Si0.51Sr0.31Ca0.18O1.51 glass | ML-r2SCAN+rVV10 (remark: a learned potential made the glass) | density 3.3 g/cm³